Machine-learning estimates, not calculations

compound & method & remark & work of separation [J m⁻²] \\
\hline
Pnma Pt3Ge2(001) on Pnma Cd2GeAs4(100) & estimated r²SCAN+rVV10 & this method failed a lab check: work of separation & 1.22 \\
hexagonal Cr$_2$AlC(0001) deposited on rock-salt InTe(100) & estimated r²SCAN+rVV10 & - & 2.5 \\